formula	symmetry	system	theory	formation energy E_f [eV]
Ca3Ti2SiRh3	P3	neutral Rh vacancy, Rh-rich	ML-r²SCAN	2.30